Estimates for ideal, clean interfaces

P-6m2 TaN(10-10) on Fm-3m NbC(100) | estimated r2SCAN+rVV10 | work of separation W_sep 1.08 J/m2
hexagonal BaAgP (10-10)/cubic Si (100) interface | estimated r2SCAN+rVV10 | work of separation W_sep 1.65 J/m2
tetragonal Nb5Ge3 (101)/cubic HoTl (110) interface | estimated r2SCAN+rVV10 | work of separation W_sep 2.77 J/m2
P63/mmc Lu(0001) on Pnma GeS(100) | estimated r2SCAN+rVV10 (remark: this method failed a lab check: work of separation) | work of separation W_sep 2.28 J/m2
tetragonal YSi2 (001)/cubic BeSe (110) interface | estimated r2SCAN+rVV10 (remark: this method failed a lab check: work of separation) | work of separation W_sep 0.34 J/m2
Cmcm ZrGe2(010) on Fm-3m ScSb(100) | estimated r2SCAN+rVV10 | work of separation W_sep 1.52 J/m2
P63/mmc Re(10-10) on P6/mmm NbAu2(10-10) | estimated r2SCAN+rVV10 | work of separation W_sep 6.05 J/m2
Fd-3m ZnGa2O4(110) on Pnma SrHfO3(001) | estimated r2SCAN+rVV10 | work of separation W_sep 2.78 J/m2